## Sn [I4₁/amd], isolated Ir solute atom
ML-DFT (r2SCAN) results
heat of solution from its element: 0.24 eV

## Ca₂B₅O₉Br [P1̄]
ML-DFT (r2SCAN) results
energy of formation: -2.81 eV/atom

## crystalline TaZrN2 on amorphous HfO2
ML-DFT (r2SCAN) results
remark: a learned potential made the glass; this method failed a lab check
effective work function: 4.29 eV

## amorphous Mo-Ta-Ni (35 at.% Ta and 10 at.% Ni, balance Mo)
ML-DFT (r2SCAN) results
remark: a learned potential made the glass
density: 12.47 g/cm³

## Ge4SiS4TeSe5 [C2221]
ML-DFT (r2SCAN) results
shear modulus: 9.7 GPa

## TiAl₄CuNi₃N₃ [Pm]
ML-DFT (r2SCAN) results
energy of formation: -0.89 eV/atom

## Ti₆Si₂P [P6̄2m], (202̄1) facet
ML-RPBE results
adsorption energy of C by RPBE: 0.74 eV

## C₁₉H₂₀O [Cmc2₁], H-on-C antisite defect (H_C), in the growth that favours it most
ML-r2SCAN with HSE06 band edges results
remark: further charges may be stable
formation energy with Fermi level in mid gap: 1.17 eV

## PdSn3 on InAs(001)
ML-DFT (r2SCAN) results
interface energy: 0.55 J/m²

## Cu3Sn2As [P63/mmc]
ML-r2SCAN+rVV10 results
energy of formation: 0.03 eV/atom

## Ba₆Sc₄Nb₉Al₉Ge₁₈ [Pnma]
ML-DFT (r2SCAN) results
shear modulus: 61 GPa

## tetragonal Sn(110) deposited on cubic MgAg(100)
ML-r2SCAN+rVV10 results
remark: this method failed a lab check
work of separation: 1.69 J/m²